| Compound | Space group | System | Theory | Remark | Result |
|---|---|---|---|---|---|
| KLiCeTe3 | No. 11 | - | ML-r2SCAN+rVV10 | - | formation energy -1.34 eV/atom |
| amorphous Si68Ni32 oxynitride with 81% N | - | - | ML-r2SCAN with HSE06's shift | a learned potential made the glass; this method failed a lab check | predicted Tauc gap 3.60 eV |
| KBa2PaSe5 | No. 71 | - | ML-r2SCAN | - | hole mass 1.07 m_e |
| AgPu(PO4)2 | No. 8 | - | ML-r2SCAN | without LO-TO splitting | highest zone-center phonon frequency 1144 cm-1 |
| CaVO3 | No. 2 | - | ML-r2SCAN+U | - | shear modulus 55 GPa |
| ScSi2(10-10) surface | No. 191 | - | ML-r2SCAN | - | work function 4.62 eV |
| Mg4La | No. 10 | - | ML-r2SCAN+rVV10 | - | formation energy -0.06 eV/atom |
| SrMgO2 | No. 63 | point defect O_{i} | ML-HSE06 | further charges may be stable | transition level above valence band (0/-1) 2.78 eV |